Surrogate-model predictions

Q: What does ML-r2SCAN+rVV10 give for Fd-3m Ti2C(100) on Pm-3m NbIr3(100)?
A: The ideal work of separation (W_sep) is 4.83 J/m².

Q: What does ML-r2SCAN+rVV10 give for cubic Ca4Al6O13(100) covered by orthorhombic FeAl3Si2(001) (remark: this method failed a lab check: work of separation)?
A: The ideal work of separation (W_sep) is 1.4 J/m².

Q: What does ML-r2SCAN+rVV10 give for HfO2(100) (Pca2_1) covered by rhombohedral CaMgC2O6(10-14)?
A: The ideal work of separation (W_sep) is 1.04 J/m².

Task: estimate the ML-r2SCAN+rVV10 result for tetragonal Ca4As2O(101) covered by cubic Na(110) (remark: this method failed a lab check: work of separation).
Answer: ideal work of separation (W_sep) 0.57 J/m²

Task: estimate the ML-r2SCAN+rVV10 result for cubic Nb(110) covered by orthorhombic YSi(001).
Answer: ideal work of separation (W_sep) 2.81 J/m²

Task: estimate the ML-r2SCAN+rVV10 result for cubic Li2O(111) covered by cubic CoAl(110) (remark: this method failed a lab check: work of separation).
Answer: ideal work of separation (W_sep) 0.57 J/m²

Q: What does ML-r2SCAN+rVV10 give for tetragonal InGaAs2(112) [zincblende (110)] covered by orthorhombic Sc2Te3(001)?
A: The ideal work of separation (W_sep) is 0.95 J/m².

Task: estimate the ML-r2SCAN+rVV10 result for cubic Co(110) covered by hexagonal Ni3N(11-21).
Answer: ideal work of separation (W_sep) 3.87 J/m²

Task: estimate the ML-r2SCAN+rVV10 result for TiO2(112) (I4_1/amd) covered by monoclinic Pd7Se2(10-1) (remark: this method failed a lab check: work of separation).
Answer: ideal work of separation (W_sep) 0.78 J/m²

Task: estimate the ML-r2SCAN+rVV10 result for orthorhombic Ta3N5(001) covered by orthorhombic ZrSi(001) (remark: this method failed a lab check: work of separation).
Answer: ideal work of separation (W_sep) 3.28 J/m²

Q: What does ML-r2SCAN+rVV10 give for Cmce KO(110) on Fm-3m SrSe(100)?
A: The ideal work of separation (W_sep) is 0.39 J/m².

Q: What does ML-r2SCAN+rVV10 give for hexagonal VP(10-10) covered by tetragonal IrO2(100)?
A: The ideal work of separation (W_sep) is 3.35 J/m².

Task: estimate the ML-r2SCAN+rVV10 result for cubic Ir2P(111) covered by tetragonal ZrSiS(001).
Answer: ideal work of separation (W_sep) 1.59 J/m²

Task: estimate the ML-r2SCAN+rVV10 result for cubic TbTe(100) covered by tetragonal Mo2N(101).
Answer: ideal work of separation (W_sep) 2.66 J/m²

Q: What does ML-r2SCAN+rVV10 give for orthorhombic MoO3(100) covered by rhombohedral BaTiO3(11-20)?
A: The ideal work of separation (W_sep) is 0.37 J/m².

Q: What does ML-r2SCAN+rVV10 give for cubic YPt3(100) covered by cubic BaMoO3(111)?
A: The ideal work of separation (W_sep) is 3.85 J/m².